Estimates from a network trained on simulations for real and hypothetical materials (not simulated directly):

- palladium iron telluride (PdFeTe4) (No. 14): ML-r2SCAN plasma frequency 2.25 eV
- intermetallic BaSrCuZn (No. 160): ML-r²SCAN+rVV10 plasma frequency 3.43 eV
- zinc platinum nickel oxide (Zn3Pt2NiO9) (No. 164): ML-r2SCAN plasma frequency 1.47 eV
- Ba2PdCBi2 (P-6m2): ML-r²SCAN+rVV10 plasma frequency 3.22 eV
- intermetallic TiTa6Ru5 (No. 65): ML-r2SCAN plasma frequency 3.76 eV
- intermetallic Co2AgSn4 (No. 166): ML-r2SCAN plasma frequency 4.41 eV
- Mg2Ag5Sn2Pd4Ru2 (No. 164): ML-r2SCAN plasma frequency 4.28 eV
- Mg8AlGaSiGe (I4mm): ML-r2SCAN plasma frequency 4.44 eV
- PuPRu3 (P63/mmc): ML-r2SCAN plasma frequency 2.60 eV
- intermetallic BaCuZn4 (No. 12): ML-r2SCAN plasma frequency 4.25 eV
- La6Y2AlZn10Au16 (No. 139): ML-r2SCAN plasma frequency 3.90 eV
- intermetallic Ca9Y3Ga12Au4 (No. 8): ML-r2SCAN plasma frequency 2.45 eV
- Sc2CO (C2/c): ML-r2SCAN plasma frequency 0.91 eV
- Hf3Zn2Rh2 (Immm): ML-r2SCAN plasma frequency 3.85 eV
- Mg14MnVGa4Rh4 (No. 47): ML-r2SCAN plasma frequency 2.87 eV
- intermetallic LiIrGa (No. 194): ML-r2SCAN plasma frequency 6.22 eV